Task: estimate the ML-r2SCAN result for NaAsP2S6 in Fdd2.
Answer: vibrational Helmholtz free energy at 600 K -120 meV atom⁻¹

Task: estimate the ML-r2SCAN result for Sr2RhZrO6 in C2/m.
Answer: vibrational Helmholtz free energy at 600 K -72 meV atom⁻¹

Q: What does ML-r²SCAN+U give for La4MnB6TeO19 in P-4?
A: The vibrational Helmholtz free energy at 600 K is -4 meV atom⁻¹.

Task: estimate the ML-r²SCAN+rVV10 result for Fr3Nd3Sc2Te2Se7 in P-1.
Answer: vibrational Helmholtz free energy at 600 K -229 meV atom⁻¹

Q: What does ML-r2SCAN give for MgSeO4 in I41/a?
A: The vibrational Helmholtz free energy at 600 K is -25 meV atom⁻¹.

Task: estimate the ML-r2SCAN result for Ba2MgPd3 in R3c.
Answer: vibrational Helmholtz free energy at 600 K -235 meV atom⁻¹

Task: estimate the ML-r²SCAN+rVV10 result for BaCa3Sn4Te6S2 in R3m.
Answer: vibrational Helmholtz free energy at 600 K -230 meV atom⁻¹

Task: estimate the ML-r²SCAN+rVV10 result for Sr2ZnSbP in P21/m.
Answer: vibrational Helmholtz free energy at 600 K -195 meV atom⁻¹